Surrogate-model predictions

crystal, theory, remark, result
hexagonal zinc (0001)/rhombohedral potassium bromate (11-20), estimated r2SCAN+rVV10, this method failed a lab check: work of separation, ideal work of separation (W_sep) 0.61 J m⁻²
Cmc21 Si2N2O(110) on Fm-3m NaF(100), estimated r2SCAN+rVV10, -, ideal work of separation (W_sep) 0.86 J m⁻²
potassium (110)/calcium molybdate (112) interface, estimated r2SCAN+rVV10, this method failed a lab check: a work of adhesion's change between two substrates, separation work 0.68 J m⁻²
B2 HoMg (100)/orthorhombic SRO (010), estimated r2SCAN+rVV10, -, ideal work of separation (W_sep) 5.78 J m⁻²
hexagonal magnesium (10-11)/rock-salt potassium hydride (100), estimated r2SCAN+rVV10, this method failed a lab check: work of separation, ideal work of separation (W_sep) 0.41 J m⁻²
Pm-3m PaIr3(111) on P-62m Pd2Ge(11-21), estimated r2SCAN+rVV10, -, ideal work of separation (W_sep) 3.42 J m⁻²
cubic iron (110)/monoclinic Ni3Sn4 (001), estimated r2SCAN+rVV10, -, ideal work of separation (W_sep) 3.26 J m⁻²
D03 triiron silicide (111)/cubic nickel monoaluminide (110), estimated r2SCAN+rVV10, -, ideal work of separation (W_sep) 2.99 J m⁻²
P63/m Nb3Se4(11-20) on Pm-3n V3Sb(111), estimated r2SCAN+rVV10, -, ideal work of separation (W_sep) 2.18 J m⁻²
Fm-3m HfN(100) on Cmcm Zr3AlN(001), estimated r2SCAN+rVV10, -, ideal work of separation (W_sep) 2.64 J m⁻²
cubic iridium (111)/C15 MgCu2 (100), estimated r2SCAN+rVV10, -, ideal work of separation (W_sep) 3.75 J m⁻²
strontium (111)/V-terminated SrVO3 (001) interface, estimated r2SCAN+rVV10, "this method has passed no lab check, and failed one on pairs that react", separation work 2.26 J m⁻²
orthorhombic iridium monosilicide (011)/rutile iridium oxide (101), estimated r2SCAN+rVV10, -, ideal work of separation (W_sep) 2.42 J m⁻²
trigonal dititanium oxide (01-11)/orthorhombic chrome carbide (100), estimated r2SCAN+rVV10, -, ideal work of separation (W_sep) 4.34 J m⁻²
cubic LuPd (110)/bcc tantalum (111), estimated r2SCAN+rVV10, -, ideal work of separation (W_sep) 3.05 J m⁻²
hexagonal Zr5Al3C (0001)/cubic strontium chloride (111), estimated r2SCAN+rVV10, this method failed a lab check: work of separation, ideal work of separation (W_sep) 0.8 J m⁻²